Machine-learning estimates, not calculations

- Fm-3m YSe(100) on I4/mmm ZrH2(101): ML-estimated r²SCAN+rVV10 interfacial work of separation 1.04 J/m^2
- Cmcm Y3Ge4(001)/Cmcm ZrGe2(010) interface: ML-estimated r²SCAN+rVV10 interfacial work of separation 2.13 J/m^2
- Fm-3m Pd(100)/Pnma Na2S5(110) interface: ML-estimated r²SCAN+rVV10 (remark: this method failed a lab check: work of separation) interfacial work of separation 1.87 J/m^2
- F-43m AlSb(110)/C2/m Y2Si2O7(010) interface: ML-estimated r²SCAN+rVV10 interfacial work of separation 0.43 J/m^2